hexagonal NiMg<sub>3</sub>Y<sub>3</sub>Ge<sub>2</sub> (space group P-62m) by ML-DFT (r2SCAN) -> elastic stiffness C12 33 GPa
hexagonal Al<sub>3</sub>Ni<sub>2</sub>Er (space group P6/mmm) by ML-DFT (r2SCAN) -> elastic stiffness C12 72 GPa
orthorhombic Cu<sub>3</sub>Ga<sub>20</sub>V<sub>2</sub>Ti<sub>25</sub> (space group Amm2) by ML-DFT (r2SCAN) -> elastic stiffness C12 91 GPa
Er6PdSe3S2 (space group C2/m) by ML-DFT (r2SCAN) -> elastic stiffness C12 46 GPa
tetragonal As<sub>2</sub>O<sub>9</sub>Mo<sub>2</sub> (space group P4<sub>1</sub>2<sub>1</sub>2) by ML-DFT (r2SCAN) -> elastic stiffness C12 18 GPa
monoclinic TaCuBa<sub>2</sub>Te<sub>5</sub> (space group Pm) by ML-r²SCAN+rVV10 -> elastic stiffness C12 22 GPa
orthorhombic Pt<sub>3</sub>S (space group Cmcm) by ML-DFT (r2SCAN) -> elastic stiffness C12 155 GPa
rhombohedral SnTa<sub>8</sub>Ti (space group R3m) by ML-DFT (r2SCAN) -> elastic stiffness C12 147 GPa
orthorhombic IrNiCrV (space group Pmmm) by ML-DFT (r2SCAN) -> elastic stiffness C12 179 GPa
Ta3AuCu (space group I4mm) by ML-DFT (r2SCAN) -> elastic stiffness C12 178 GPa
monoclinic Bi<sub>4</sub>Se<sub>3</sub>O<sub>3</sub> (space group Pm) by ML-r²SCAN+rVV10 and r²SCAN -> elastic stiffness C12 37 GPa
tetragonal Ni<sub>7</sub>Ga<sub>4</sub>In<sub>8</sub>Y<sub>2</sub>Sr (space group P4/mmm) by ML-DFT (r2SCAN) -> elastic stiffness C12 50 GPa
BaRh2Ir (space group R-3m) by ML-DFT (r2SCAN) -> elastic stiffness C12 103 GPa
monoclinic MoTmO<sub>4</sub>F (space group P2<sub>1</sub>/c) by ML-DFT (r2SCAN) -> elastic stiffness C12 70 GPa
trigonal La<sub>3</sub>N<sub>2</sub>As (space group P-3m1) by ML-DFT (r2SCAN) -> elastic stiffness C12 64 GPa
C12H8Cl2N2Pb (space group C2/c) by ML-r²SCAN+rVV10 -> elastic stiffness C12 11 GPa
SrMgZnGa2 (space group I-4m2) by ML-DFT (r2SCAN) -> elastic stiffness C12 20 GPa
monoclinic Sc<sub>5</sub>O<sub>5</sub>Sr (space group C2/m) by ML-DFT (r2SCAN) -> elastic stiffness C12 68 GPa
hexagonal C<sub>6</sub>IrTe<sub>2</sub> (space group P-62m) by ML-r²SCAN+rVV10 -> elastic stiffness C12 65 GPa
tetragonal Cr<sub>5</sub>Ru<sub>2</sub> (space group P4/mbm) by ML-DFT (r2SCAN) -> elastic stiffness C12 79 GPa
cubic In<sub>3</sub>BaSe<sub>3</sub> (space group Pm-3n) by ML-DFT (r2SCAN) -> elastic stiffness C12 31 GPa
orthorhombic CoLaF (space group Cmcm) by ML-DFT (r2SCAN) -> elastic stiffness C12 47 GPa
BaTaSiF6 (space group P1) by ML-DFT (r2SCAN) -> elastic stiffness C12 31 GPa
Sc6Au5 (space group Immm) by ML-DFT (r2SCAN) -> elastic stiffness C12 79 GPa
monoclinic In<sub>4</sub>Zn<sub>2</sub>Sr<sub>3</sub> (space group C2/m) by ML-DFT (r2SCAN) -> elastic stiffness C12 24 GPa
ZrTa2W2Mo4 (space group C2/m) by ML-DFT (r2SCAN) -> elastic stiffness C12 167 GPa
hexagonal Al<sub>3</sub>CuCa<sub>3</sub>Ge<sub>2</sub> (space group P-62m) by ML-DFT (r2SCAN) -> elastic stiffness C12 33 GPa
trigonal Al<sub>7</sub>GaSb<sub>8</sub>Pt<sub>16</sub> (space group P3) by ML-DFT (r2SCAN) -> elastic stiffness C12 117 GPa
rhombohedral Ti<sub>15</sub>HfSr<sub>4</sub>Ba<sub>12</sub>O<sub>48</sub> (space group R3m) by ML-DFT (r2SCAN) -> elastic stiffness C12 93 GPa
tetragonal Bi<sub>6</sub>Ac<sub>4</sub>Sr<sub>7</sub>N<sub>3</sub> (space group I4/mmm) by ML-r²SCAN+rVV10 -> elastic stiffness C12 33 GPa
cubic InAu<sub>2</sub>Y (space group Fm-3m) by ML-DFT (r2SCAN) -> elastic stiffness C12 92 GPa
rhombohedral SnCdF<sub>6</sub> (space group R-3) by ML-DFT (r2SCAN) -> elastic stiffness C12 -6 GPa